# Values estimated by a neural network for real and hypothetical materials

Calculations on a NdZn (110)/La2Hf2O7 (110) stack with ML-r2SCAN+rVV10 with HSE06 band edges (remark: this method failed a lab check; 4f levels left out) yield an electron injection barrier of 1.5 eV.
Calculations on a bcc W (110)/Zn3Mo2O9 (10-2) stack with ML-r2SCAN+rVV10 with HSE06 band edges (remark: this method failed a lab check) yield an electron injection barrier of 1.3 eV.
Calculations on a Ni3Sn4 (001)/BaZrO3 (110) stack, lattice match 2 with ML-r2SCAN+rVV10 with HSE06 band edges (remark: this method failed a lab check) yield an electron injection barrier of 0.9 eV.
With ML-r2SCAN+rVV10 with HSE06 band edges, we obtain for a MoC (10-10)/BaSrTi2O6 (110) [perovskite (100)] stack (remark: this method failed a lab check) an electron injection barrier of 1.1 eV.
With ML-r2SCAN+rVV10 with HSE06 band edges, we obtain for a NdZn (110)/PbCl2 (001) stack (remark: this method failed a lab check; 4f levels left out) an electron injection barrier of 0.6 eV.
With ML-r2SCAN+rVV10 with HSE06 band edges, we obtain for a LaZn5 (10-10)/Li2S (111) stack (remark: this method failed a lab check) an electron injection barrier of 1.4 eV.
With ML-r2SCAN+rVV10 with HSE06 band edges, we obtain for P-6m2 MoC(10-11) on Pm-3m LaAlO3(110) (remark: this method failed a lab check) an electron injection barrier of 0.9 eV.
With ML-r2SCAN+rVV10 with HSE06 band edges, we obtain for a NbB2 (0001)/InBr (110) stack (remark: this method failed a lab check) an electron injection barrier of 0.7 eV.
Calculations on a PtCoO2 (0001)/hexagonal ZnS (0001)A [4H polytype] stack with ML-r2SCAN+rVV10 with HSE06 band edges (remark: this method failed a lab check) yield an electron injection barrier of 1.9 eV.
With ML-r2SCAN+rVV10 with HSE06 band edges, we obtain for Pnma Ni3B(011) on Pmc21 ScAlN2(100) [wurtzite (11-20)] (remark: this method failed a lab check) an electron injection barrier of 2.2 eV.
Calculations on a Cu3Al (100)/Ca2PI (10-14) stack with ML-r2SCAN+rVV10 with HSE06 band edges (remark: this method failed a lab check) yield an electron injection barrier of 0.9 eV.
With ML-r2SCAN+rVV10 with HSE06 band edges, we obtain for P6422 TaSi2(0001) on R-3m YOF(0001) (remark: this method failed a lab check) an electron injection barrier of 2.3 eV.